Surrogate-model predictions

R-3m Sr3P2O8(0001) on F-43m CdTe(111)B
functional: ML-estimated r²SCAN+rVV10
work of interfacial separation: 0.52 J m⁻²

hexagonal Mo2GaC (0001)/cubic LuRh2 (110)
functional: ML-estimated r²SCAN+rVV10
work of interfacial separation: 4.75 J m⁻²

orthorhombic CoGe2 (111)/cubic K2O (111)
functional: ML-estimated r²SCAN+rVV10
remark: this method failed a lab check: work of separation
work of interfacial separation: 0.54 J m⁻²

hexagonal Ti (10-10)/rhombohedral RbTmO2 (10-14)
functional: ML-estimated r²SCAN+rVV10
remark: this method failed a lab check: work of separation
work of interfacial separation: 1.75 J m⁻²

rhombohedral MoB2 (10-14)/B2 TbMg (100)
functional: ML-estimated r²SCAN+rVV10
work of interfacial separation: 3.28 J m⁻²

TaN (10-10) (P-6m2)/β-Mo2N (001)
functional: ML-estimated r²SCAN+rVV10
work of interfacial separation: 4.34 J m⁻²

cubic V3Ge (100)/hexagonal Co (0001)
functional: ML-estimated r²SCAN+rVV10
work of interfacial separation: 4.32 J m⁻²

hexagonal Zr (0001)/trigonal Rb2PtC2 (10-10)
functional: ML-estimated r²SCAN+rVV10
remark: this method failed a lab check: work of separation
work of interfacial separation: 0.66 J m⁻²

orthorhombic Cr3C2 (001)/orthorhombic LiC (101)
functional: ML-estimated r²SCAN+rVV10
remark: this method failed a lab check: work of separation
work of interfacial separation: 2.28 J m⁻²

hexagonal BaAg5 (0001)/α-Al (110)
functional: ML-estimated r²SCAN+rVV10
work of interfacial separation: 1.84 J m⁻²

hexagonal MoN (10-11)/orthorhombic ScSi (010)
functional: ML-estimated r²SCAN+rVV10
work of interfacial separation: 2.68 J m⁻²

R-3m BaTiF6(10-10) on Pnma BaI2(100)
functional: ML-estimated r²SCAN+rVV10
work of interfacial separation: 0.35 J m⁻²

orthorhombic PtGe2 (110)/tetragonal BaMoO4 (001)
functional: ML-estimated r²SCAN+rVV10
remark: this method failed a lab check: work of separation
work of interfacial separation: 0.44 J m⁻²

RuAl (110)/Ta2O5 (110) interface
functional: ML-estimated r²SCAN+rVV10
remark: this method failed a lab check: a work of adhesion's change between two substrates
work of separation (WoS): 1.35 J m⁻²

tetragonal Zr9S2 (001)/α-MoB (001)
functional: ML-estimated r²SCAN+rVV10
work of interfacial separation: 4.1 J m⁻²

I41md NbAs(103) on P4/mmm FePt(001)
functional: ML-estimated r²SCAN+rVV10
work of interfacial separation: 3.31 J m⁻²

I4/mcm SrS2(112) on R-3m RbErO2(0001)
functional: ML-estimated r²SCAN+rVV10
work of interfacial separation: 0.36 J m⁻²

hexagonal Ho (0001)/α2-Ti3Al (0001)
functional: ML-estimated r²SCAN+rVV10
work of interfacial separation: 2.94 J m⁻²

P63/mmc Zr3Al3C5(0001) on Pm-3m ZrIr3(111)
functional: ML-estimated r²SCAN+rVV10
work of interfacial separation: 4.18 J m⁻²

Fe (110)/VB (111) interface
functional: ML-estimated r²SCAN+rVV10
remark: this method has passed no lab check, and failed one on pairs that react
work of separation (WoS): 5.09 J m⁻²

R-3c Al6Ge5(10-11) on P63/mmc K3As(0001)
functional: ML-estimated r²SCAN+rVV10
work of interfacial separation: 1.03 J m⁻²

rhombohedral CuRhO2 (10-14)/monoclinic Sr2B2O5 (001)
functional: ML-estimated r²SCAN+rVV10
work of interfacial separation: 0.59 J m⁻²

hexagonal Re (0001)/trigonal ZrSe2 (0001)
functional: ML-estimated r²SCAN+rVV10
remark: this method failed a lab check: work of separation
work of interfacial separation: 1.35 J m⁻²

C2/m Hf2Te(001) on Cmcm ZrSi2(010)
functional: ML-estimated r²SCAN+rVV10
work of interfacial separation: 2.27 J m⁻²